Compound & Symmetry & System & Theory & Remark & Result \\
\hline
BiCd$_2$AlO$_6$ & R3 & neutral V$_{O}$, O-rich regime & ML-DFT-r2SCAN & - & E$_{form}$ 1.7 eV \\
BaC$_2$ & I4/mcm & (100) facet & ML-DFT-r2SCAN & - & ionisation energy 4.0 eV \\
Zn$_3$Mn$_2$Ni$_4$O$_{14}$ & C2/c & - & ML-r2SCAN+U & - & hole effective mass 4 m₀ \\
Os(0001) in contact with CaF$_2$(110) & - & - & ML-r2SCAN+rVV10 & this method failed a lab check & work of separation 0.6 J m⁻² \\
Zn(0001) on Si-ended La2SiO5(010) (X1 oxyorthosilicate structure) & - & - & ML-r2SCAN+rVV10 with HSE06 band edges & - & n-SBH 2.1 eV \\
Be6Zn4Si3Hg4Ge3O26 & P-1 & (100) surface, from the bulk band edges & ML-DFT-r2SCAN & - & ionisation energy 7.1 eV \\
HfSe2S2O4 & P-1 & (010) surface, from the bulk band edges & ML-DFT-r2SCAN & - & ionisation energy 6.3 eV \\
Sm$_2$CGe$_3$ & P6$_3$/mmc & (10$\bar{1}$2) facet & ML-DFT-r2SCAN & - & work function 3.5 eV \\
InTe$_3$ & P1 & (010) facet & ML-r2SCAN+rVV10 & - & surface energy γ 0.2 J m⁻² \\
CsUO$_2$(NO$_3$)$_3$ & R$\bar{3}$c & interchange of one Cs atom and one U atom, charge: 0 & ML-DFT-r2SCAN & - & total energy change on exchanging the positions of two nearby atoms 7.1 eV \\
Ca$_2$NdTaO$_6$ & R3m & - & ML-DFT-r2SCAN & 4f levels left out & estimated energy band gap 4.5 eV \\
interface of InAlAs (In content 25%) with InGaAs (In content 12.5%) grown on AlP$_{0.75}$Sb$_{0.25}$(001) & - & - & ML-HSE06 with spin–orbit coupling & this method failed a lab check & valence band lineup (In$_{0.25}$Al$_{0.75}$As measured from In$_{0.125}$Ga$_{0.875}$As) -0.4 eV \\